Neural-network predictions for materials that may not exist

With ML-r2SCAN+rVV10, we obtain for melt-quenched amorphous In0.43Ge0.21Te0.36 (remark: a learned potential made the glass) a Young's modulus of 35.9 GPa. Calculations on a-W0.56Fe0.11B0.33 with ML-r2SCAN meta-GGA (remark: a learned potential made the glass; the modulus is about 15% above a fully relaxed glass's) yield a Young's modulus of 277 GPa. With ML-r2SCAN+rVV10, we obtain for melt-quenched amorphous Nb0.37Si0.28Al0.23Ba0.12O1.95 (remark: a learned potential made the glass) a Young's modulus of 67 GPa. Calculations on melt-quenched amorphous Sr0.69Y0.23La0.08O1.155 with ML-r2SCAN+rVV10 (remark: a learned potential made the glass) yield a Young's modulus of 61 GPa.